Surrogate-model predictions (not simulated directly).

Calculations on magnesium hexafluoroantimonate (MgSb₂F₁₂) (Pnma, #62) with ML-r2SCAN and r2SCAN+rVV10 yield a total (electronic + ionic) dielectric constant of 4.36. With ML-r²SCAN, we obtain for the calcium tantalum niobium oxide Ca₂TaNbO₇ (Pbcn, #60) a total (electronic + ionic) dielectric constant of 32.0.